Estimates, from a fitted model

# ML-estimated volume per atom [Å³]; ML-estimated formation enthalpy [eV per atom]; ML-estimated thermal conductivity [W/(m K)]
HoHfTaTe₆: 29.1 -0.89 1.24
CuCl₂O₆: 14.18 -0.22 1.92
CaMn₃P₄O₁₂: 12.29 -2.57 2.08
Pt0.198Br0.792Pd0.08Se2 (P-3m1): 28.1 -0.19 1.20
Ta₂H₆Se₂ON₂F₈: 13.03 -1.76 1.03
LiRe₂O₆: 11.07 -1.79 12.2
Ti₂Fe₃Si₃O₁₂: 10.34 -2.68 3.01
YbSi₂Ag₂: 18.45 -0.36 32.8
Sb₀.₀₆Ti₀.₉₄Br₂: 26.4 -1.41 2.10
SrH₄PFO₅ (Pbca, orthorhombic): 10.64 -2.11 0.98
Cs₁₄Al₃As₂O₁₅F₃: 22.3 -2.29 0.56
InCeTe2: 32.1 -1.19 0.82
Zr₅Ge₂.₉Si₀.₁: 19.54 -0.92 13.2
BaV2Zn2O8: 14.61 -2.48 1.70
GeH6C2Se: 12.90 -0.09 2.83
EuFeH₃: 10.42 -0.50 5.1
LiH₆AsNO₄F: 9.64 -1.21 0.91
Ti3Mo6.86P0.14: 15.96 -0.12 44.3
Mn₃Ti₂Si₃O₁₂: 10.51 -2.87 3.34
NaSiAu2: 18.98 -0.25 26.7
NaK₂N: 29.8 0.14 2.21
V₃Ag₂SeS₆: 17.21 -0.77 0.86
NdTiBrO₃: 16.24 -3.28 2.09
GaSb₀.₈₅O₀.₁₅: 25.6 -0.36 4.55